Estimates only: a machine-learned model predicted what each named method would give, and no value below is a calculation or measurement. Some random noise has been added.

What does ML-predicted r2SCAN give for the segregation energy per dopant atom of an extra Nb atom between lattice sites where amorphous La0.6Sc0.4O1.5 meets SiGe(001) (remark: an idealized interface; a learned potential made the glass)? -1.7 eV.
Density functional theory with ML-predicted r2SCAN puts the interface segregation energy (referenced to the dopant inside the semiconductor, negative if the best interface site attracts it) for the TaGe2/Si(001) heterointerface hosting an extra Sc atom between lattice sites (remark: an idealized interface) at -2.6 eV.
According to ML-predicted r2SCAN, the best-site segregation energy (interface minus semiconductor interior) for Ti2AlN on Si(001) with Na at an interstitial site at the interface (remark: an idealized interface) equals -1.2 eV.
System: an extra vanadium atom between lattice sites at an interface site in the PtGa2 (fluorite type)/Ge(111) stack (remark: an idealized interface); functional: ML-predicted r2SCAN; dopant segregation energy (positive if the dopant prefers the semiconductor interior to every interface site): about -3.3 eV.
Result for the Y5Sn3/Si(001) heterointerface hosting the Cu interstitial (remark: an idealized interface), ML-predicted r2SCAN level, segregation energy (dopant energy at the best interface site minus that inside the semiconductor): -1.5 eV.
Result for Co at an interstitial site where Os (hcp) meets Si(001) (remark: an idealized interface), ML-predicted r2SCAN level, segregation energy (best interface site versus semiconductor bulk, negative values favour pile-up): about -2.14 eV.
System: substitutional In on the Ge site at the interface of Ca5Si3 on Ge(111) (remark: an idealized interface); functional: ML-predicted r2SCAN; bulk-to-interface segregation energy: about -0.7 eV.
Going by ML-predicted r2SCAN, the energy of segregation (dopant at the optimal interface site minus dopant in the semiconductor) for an interface between Yb (fcc) and Si(111) containing the P-on-Si substitution (remark: an idealized interface) should be -0.6 eV.
Note on an interstitial O atom at the interface that Si(111) forms with BaGe (remark: an idealized interface): dopant segregation energy (positive if the dopant prefers the semiconductor interior to every interface site) with ML-predicted r2SCAN is -1.7 eV.
In the ML-predicted r2SCAN description of the amorphous ScTaO4/SiGe(001) interface with an extra Na atom between lattice sites (remark: an idealized interface; a learned potential made the glass), the segregation energy (negative when the best interface site is more stable than a site inside the semiconductor) is -2.93 eV.
Modelling an interface between Y2Au (relaxed from COD 2018284) and Si(110) containing the Sb-on-Si substitution (remark: an idealized interface) with ML-predicted r2SCAN, one finds that the segregation energy per dopant atom is -1.8 eV.
Going by ML-predicted r2SCAN, the segregation energy (best interface site versus semiconductor bulk, negative values favour pile-up) for substitutional B on the Si site located at the Si(001)/YZn boundary (remark: an idealized interface) should be -1.0 eV.
For W at an interstitial site in the interfacial region of Ta/Ge(110) (remark: an idealized interface), ML-predicted r2SCAN gives the segregation energy per atom (most stable interface position minus a position inside the semiconductor) as -3.3 eV.
